Machine-learning estimates, not calculations

HZO in Pc, Fe_Zr–Sr_Zr center, alloy with ordered site occupancy / surrogate HSE06 / binding energy (positive if they attract) (between neutral defects) 0.78 eV
disilicon dinitride oxide in Cmc2_1, Ga_O–Ta_Si center / ML-HSE06 / binding energy (positive if they attract) (Ga_O(+3) + Ta_Si(+1) → Ga_O–Ta_Si(+4)) -0.54 eV
AlN in P63mc, Co migration by the interstitial mechanism, wurtzite, charge +2 / ML-estimated r²SCAN / migration barrier 1.63 eV
theta-alumina, C_O–Fe_Al center / ML-predicted HSE06 / binding energy (positive if they attract) (C_O(+4) + Fe_Al(+1) → C_O–Fe_Al(+5)) 0.38 eV
LaAlO3 in R-3c, Ga migration by the interstitial mechanism, rhombohedral, charge +3 / estimated r²SCAN / migration barrier 0.99 eV
MgO in Fm-3m, Ca on Mg's site next to F on O's site / surrogate HSE06 / binding energy (positive if they attract) (Ca_Mg(0) + F_O(+1) → Ca_Mg–F_O(+1)) 0.09 eV
3C-silicon carbide, P_Si–Cl_i center / surrogate HSE06 / binding energy (positive if they attract) (between neutral defects) 1.04 eV
zincblende indium phosphide in F-43m, O_P–Li_i center / ML-predicted HSE06 / binding energy (positive if they attract) (between neutral defects) 0.58 eV
monoclinic gallium oxide, As_O–Cl_O center / ML-predicted HSE06 / binding energy (positive if they attract) (As_O(-1) + Cl_O(+1) → As_O–Cl_O(0)) 0.51 eV
bixbyite indium oxide, Ga_In–I_O center / ML-HSE06 / binding energy (positive if they attract) (Fermi level at the conduction band's bottom) 0.63 eV
diamond cubic Si in Fd-3m, interstitial Ni next to interstitial Si / ML-predicted HSE06 / binding energy (positive if they attract) (Fermi level at the conduction band's bottom) 0.84 eV
diamond-cubic germanium, Ga_Ge–Fe_i center / ML-HSE06 / binding energy (positive if they attract) (Fermi level at the conduction band's bottom) 0.2 eV